Approximate values from a learned model (not first-principles results).

| crystal | symmetry | system | theory | result |
|---|---|---|---|---|
| Ag2Al2Se3S | C2 | at 300 K | ML-DFT (r2SCAN) | lattice thermal conductivity κ$_L$ 0.66 W/(m·K) |
| Cs$_5$Rb$_3$Na$_2$Al$_5$Sb$_{10}$ | P2$_1$ | - | ML-hybrid DFT (HSE06) | estimated direct band gap 1.31 eV |
| La2NiIrHg4 | P3m1 | - | ML-DFT (r2SCAN) | imaginary part of the interband dielectric function at 3 eV 11.9 |
| Ti25Se48 | P-31m | - | ML-DFT (r2SCAN) | Young's modulus E 60 GPa |
| C$_{15}$H$_{11}$NO$_3$S | P$\bar{1}$ | - | ML-r2SCAN+rVV10 | elastic constant C$_{66}$ 6.6 GPa |
| Ba$_2$Sr$_2$InBiAu$_6$ | Pm | - | ML-DFT (r2SCAN) | imaginary part of the interband dielectric function at 0.5 eV 43.7 |
| SbGa2Al | C2/m | - | ML-DFT (r2SCAN) | E$_{coh}$ per atom 3.02 eV atom⁻¹ |
| Sc$_4$IrAg | F$\bar{4}$3m | - | ML-DFT (r2SCAN) | solar absorptance of an opaque sample 45.0 % |